Estimates, from a fitted model

# ML-estimated band gap [eV]; ML-estimated room-temperature thermal conductivity [W/(m K)]
CsAg | 2.3, 1.6
RbLu7Se11 | 1.8, 1.7
Sr2ZnBr2O2 | 3.6, 1.8
CsNdSe2 | 2.9, 1.6
Pb0.9Eu0.1S | 0.9, 0.9
HfTeS | 0.69, 3.1
Cs2CoSnO4 | 2.5, 1.7
SrZrZn2Ag4O7 | 2.4, 1.2